Pm-3m ScPt(110) on F-43m BAs(111)A, fit 2 / ML-r2SCAN+rVV10 with HSE06 band edges (remark: this method failed a lab check) / electron barrier 1.2 eV